All values below are estimates from a machine-learned model of what the named method would give, not calculations or measurements. Some random noise has been added.

As for the (V_S–Al_i) defect complex in 2H-tungsten(IV) sulfide, the binding energy (positive if bound) for neutral pair from neutral constituents with ML-predicted HSE06 comes out at 1.7 eV.
Based on ML-predicted HSE06, the binding energy (isolated defects minus complex) for neutral defects for Re at the In position adjacent to the Hf interstitial in ZB InP is estimated at 1.6 eV.
For the pair binding energy for neutral pair from neutral constituents (positive = bound) of the complex formed by an yttrium-site vacancy and a bismuth-for-oxygen substitution in cubic Y₂O₃, ML-predicted HSE06 yields about 7.4 eV.
For the Ag–Zn complex (Ag_i–Zn_C) in cubic diamond (C), ML-predicted HSE06 gives the binding energy (positive if they attract) (between neutral defects) as about 6.42 eV.
Next is the (C_N–Fe_i) defect complex in β-Si3N4 (#176), where ML-predicted HSE06 puts the binding energy of the complex for neutral pair from neutral constituents (energy released on pairing) at about 4.7 eV.
